Neural-network predictions for known or invented materials (not first-principles results):

Calculations on Ni₆CoFe₇ (R-3) with ML-r2SCAN meta-GGA yield a states at Fermi level of 0.7 per eV per atom.